Estimates from a network trained on simulations for real and hypothetical materials (not simulated directly)

Compound, Functional, Electron barrier [eV]
Ni(001)/AlF3(01−12) interface, ML-r2SCAN+rVV10 with HSE06 band edges, 2.29
RuAl(110) on SnO2(110) (rutile structure), ML-r2SCAN+rVV10 with HSE06 band edges, -0.24
Ag(111)/B2O3(01−11) interface, ML-r2SCAN+rVV10 with HSE06 band edges, 2.96
TiN(001)/Ca-terminated CaZrO3(010) interface, ML-r2SCAN+rVV10 with HSE06 band edges, 0.92
Tl(0001) on SiC(110) (zinc blende structure), ML-r2SCAN+rVV10 with HSE06 band edges, 0.57
Pt(001) on ZnTiO3(0001) (ilmenite structure), ML-r2SCAN+rVV10 with HSE06 band edges, 2.58
Sc(0001) on CaCO3(10−14) (calcite structure), ML-r2SCAN+rVV10 with HSE06 band edges, 1.96
Ru(0001)/KBr(110) interface, ML-r2SCAN+rVV10 with HSE06 band edges, 2.08
Hf(0001)/Al2SiO5(001) interface, ML-r2SCAN+rVV10 with HSE06 band edges, 2.73
Ag(111)/Ca-terminated CaZrO3(010) interface, ML-r2SCAN+rVV10 with HSE06 band edges, 2.54
Cu3Au(111) on AlF3(11−20) (rhombohedral trifluoride structure), ML-r2SCAN+rVV10 with HSE06 band edges, 1.83
Ir(111)/CaF2(111) interface, ML-r2SCAN+rVV10 with HSE06 band edges, 4.59
Mo(110)/SnO2-terminated BaSnO3(001) interface, ML-r2SCAN+rVV10 with HSE06 band edges, -0.57
Fe(110)/Bi2O3(010) interface, ML-r2SCAN+rVV10 with HSE06 band edges, 1.07
Ni(111) on LiTaO3(10−10) (lithium niobate structure), ML-r2SCAN+rVV10 with HSE06 band edges, 1.57
Ag(111)/KMgF3(110) interface, ML-r2SCAN+rVV10 with HSE06 band edges, 3.50
Pt(001)/ZrSiO4(101) interface, ML-r2SCAN+rVV10 with HSE06 band edges, 3.61
Al3Sc(111)/YTaO4(010) interface, ML-r2SCAN+rVV10 with HSE06 band edges, 0.84
Au(001) on Sc2O3(110) (bixbyite structure), ML-r2SCAN+rVV10 with HSE06 band edges, 3.09
Ni(111)/Nb2O5(111) interface, ML-r2SCAN+rVV10 with HSE06 band edges, 0.59
Pt3Sn(111)/Sn-terminated SrSnO3(010) interface, ML-r2SCAN+rVV10 with HSE06 band edges, 1.50
Cu3Au(111)/ZnWO4(010) interface, ML-r2SCAN+rVV10 with HSE06 band edges, 0.77
CuAu(101)/SrO(001) interface, ML-r2SCAN+rVV10 with HSE06 band edges, 2.77
Rh(111)/Cu2O(111) interface, ML-r2SCAN+rVV10 with HSE06 band edges, 1.09
Ag(111)/MgSiN2(100) interface, ML-r2SCAN+rVV10 with HSE06 band edges, 3.44
Re(0001) on LaInO3(100) (orthorhombic perovskite structure), ML-r2SCAN+rVV10 with HSE06 band edges, 1.20
NiAl(110)/corundum-type Al2O3(0001) interface, ML-r2SCAN+rVV10 with HSE06 band edges, 4.75
Na(110)/BeO(11−20) interface, ML-r2SCAN+rVV10 with HSE06 band edges, 3.53
Al(111) on CeO2(110) (fluorite structure), ML-r2SCAN+rVV10 with HSE06 band edges, 0.69
Ir(111)/Sr-terminated SrHfO3(010) interface, ML-r2SCAN+rVV10 with HSE06 band edges, 2.98
V(110)/rutile-type GeO2(110) interface, ML-r2SCAN+rVV10 with HSE06 band edges, 0.45
Cd(0001)/LaScO3(100) interface, ML-r2SCAN+rVV10 with HSE06 band edges, 2.28